Machine-learning estimates, not calculations

compound & symmetry & case & method & remark & result \\
\hline
diamond cubic elemental silicon & Fd-3m, cubic & S_Si-Fe_i & ML-estimated DFT-HSE06 & shallow levels aren't counted & transition level above valence band (+2/+1) 0.32 eV \\
cubic boron nitride & - & Ba_B-Be_B & surrogate DFT-HSE06 & shallow levels aren't counted & transition level above valence band (0/-1) 2.09 eV \\
cubic Y2O3 & Ia-3 & Hf on Y's site next to interstitial Cu & ML-estimated DFT-HSE06 & shallow levels aren't counted & transition level above valence band (+3/+2) 1.79 eV \\
monoclinic hafnium dioxide & P2_1/c, monoclinic & Ba_Hf-Re_Hf & surrogate DFT-HSE06 & shallow levels aren't counted & transition level above valence band (-2/-3) 5.28 eV \\